- ZnMoTeO6 (space group P21212), In on Zn's site: ML-DD-RSH-CAM (remark: further charges may be stable) trap level E_t − E_v (1+/0) 4.0 eV
- gurimite (Ba3V2O8), molybdenum substitutional on vanadium (Mo_V): ML-r²SCAN with HSE06 band edges (remark: further charges may be stable) trap level E_t − E_v (1+/0) 4.4 eV
- monoclinic In(NO3)3 (space group Cc), chlorine substitutional on oxygen (ClO): ML-r²SCAN with HSE06 band edges (remark: further charges may be stable) trap level E_t − E_v (1+/0) 2.0 eV
- orthorhombic Zn2CoSbN4 (space group Pmn2_1), oxygen substitutional on nitrogen (ON): ML-r²SCAN with HSE06 band edges (remark: further charges may be stable) trap level E_t − E_v (1+/0) 1.7 eV
- tetragonal NH4In4IBr4 (space group P-4), tellurium substitutional on indium (TeIn): ML-HSE (remark: further charges may be stable) trap level E_t − E_v (1+/0) 1.4 eV
- tetragonal Ag2CdSiS4 (space group I-42m), sulfur-on-cadmium antisite defect (SCd): ML-r²SCAN+rVV10 with HSE06 band edges (remark: further charges may be stable) trap level E_t − E_v (1+/0) 0.3 eV
- cubic SrO (space group Fm-3m), platinum substitutional on oxygen (PtO): ML-HSE (remark: further charges may be stable) trap level E_t − E_v (1+/0) 2.0 eV
- tetragonal ordered GaAs0.5P0.5 (space group P-4m2), nickel substitutional on gallium (NiGa): ML-HSE (remark: further charges may be stable) trap level E_t − E_v (1+/0) 0.0 eV
- monoclinic ordered Mg0.25Cd0.75Te (space group Cm), lithium substitutional on magnesium (LiMg): ML-r²SCAN with HSE06 band edges (remark: further charges may be stable) trap level E_t − E_v (1+/0) 0.0 eV
- MgZr2O5 (space group Cmcm), Fe on Mg's site: ML-r²SCAN with HSE06 band edges (remark: further charges may be stable) trap level E_t − E_v (1+/0) 3.6 eV
- HfSnSi2O7 (space group C2), V on Hf's site: ML-r²SCAN with HSE06 band edges (remark: further charges may be stable) trap level E_t − E_v (1+/0) 0.7 eV
- Cd2Zn3Se5 (space group I-4m2), Al on Zn's site: ML-r²SCAN+rVV10 with HSE06 band edges (remark: further charges may be stable) trap level E_t − E_v (1+/0) 1.9 eV
- monoclinic Ba3ZrGe2O9 (space group Cm), arsenic substitutional on germanium (AsGe): ML-HSE (remark: further charges may be stable) trap level E_t − E_v (1+/0) 3.7 eV
- tetragonal AgGaS2 (space group I-42d), iron substitutional on gallium (FeGa): ML-HSE (remark: further charges may be stable) trap level E_t − E_v (1+/0) 0.0 eV
- cubic ordered Ag3Ta0.5Nb0.5Se4 (space group F-43m), vacant niobium site (VNb): ML-r²SCAN with HSE06 band edges (remark: further charges may be stable) trap level E_t − E_v (1+/0) 0.3 eV
- orthorhombic ordered Ga0.25Al0.75N (space group Pmn2_1), iron substitutional on gallium (FeGa): ML-HSE (remark: further charges may be stable) trap level E_t − E_v (1+/0) 0.3 eV
- tetragonal SrZnF4 (space group I4_1/a), holmium substitutional on strontium (HoSr): ML-r²SCAN with HSE06 band edges (remark: further charges may be stable; 4f levels left out) trap level E_t − E_v (1+/0) 6.6 eV
- monoclinic SrLaCuSe3 (space group P2_1/m), fluorine substitutional on selenium (FSe): ML-HSE (remark: further charges may be stable) trap level E_t − E_v (1+/0) 1.6 eV
- rhombohedral LuSb3Te6 (space group R-3m), zirconium substitutional on lutetium (ZrLu): ML-HSE (remark: further charges may be stable) trap level E_t − E_v (1+/0) 0.8 eV
- orthorhombic ordered Hg0.5Cd0.5S (space group Pna2_1), yttrium substitutional on cadmium (YCd): ML-r²SCAN+rVV10 with HSE06 band edges (remark: further charges may be stable) trap level E_t − E_v (1+/0) 1.3 eV
- orthorhombic BaB2Se6 (space group Cmce), platinum substitutional on selenium (PtSe): ML-HSE (remark: further charges may be stable) trap level E_t − E_v (1+/0) 0.6 eV
- monoclinic ZnB2O4 (space group C2/c), boron self-interstitial (B_i): ML-r²SCAN with HSE06 band edges (remark: further charges may be stable) trap level E_t − E_v (1+/0) 4.8 eV
- tetragonal SiS4 (space group P-4c2), vacant silicon site (VSi): ML-r²SCAN+rVV10 with HSE06 band edges (remark: further charges may be stable) trap level E_t − E_v (1+/0) 0.3 eV
- tetragonal TiO2 (space group I4_1/amd), interstitial hydrogen (H_i): ML-HSE (remark: further charges may be stable) trap level E_t − E_v (1+/0) 3.7 eV